Estimates, from a fitted model

Columns: ML-estimated band gap [electronvolts]; ML-estimated polycrystalline bulk modulus [GPa]
In0.8Ga0.2Sb0.9P0.1, 0.31 52
La4GaAsS9, 2.3 58
Ba2Ho2Se5, 2.3 48.5
SmNbO3.96Se0.04, 4.5 158
Rb4Ge3Co0.1B5.9O17 (Cc, #9), 4.3 58
Cs2SnI5.1Cl0.9, 1.4 10.3
Dy(AlS2)3, 2.9 57
K2Gd2Ta2Se9, 1.4 28.9
Al2Co3Si6O18, 4.1 116
I4/mmm Yb0.85In0.15H1.96, 1.4 48.8
Hf0.35Zr0.65Se2, 1.0 35.2
AlAs0.99P0.01, 2.2 74
P21/c Ba2V2NiO8, 2.3 73
Ru1.2Nb1.8P2O9, 1.7 66
Zn3CuTeSe3, 1.5 60
Tb(AlS2)3, 2.9 60
NiH8MoO8, 3.2 36.7
Sn0.6Al0.4O2, 4.4 216
Pnma NdLuFe2O6, 1.9 179
Ag0.75Na0.25AsN2, 2.4 94
AgCdSe0.2As0.8S3, 2.1 41.6
In0.5Ga1.5HgSe4, 1.9 38.6
SnP1.8Sb0.2S9, 2.3 13.0
Te0.56S0.44 (P3121, #152), 1.2 17.0